A fitted model's guesses for known or invented materials (not first-principles results).

Calculations on an Y2C contact on Si(110) with ML-r²SCAN with HSE06 band edges (remark: this method failed a lab check) yield a φ_Bn of 0.40 eV.
With ML-r²SCAN with HSE06 band edges, we obtain for a HfN contact on InP(100) (remark: this method failed a lab check) a φ_Bn of 0.35 eV.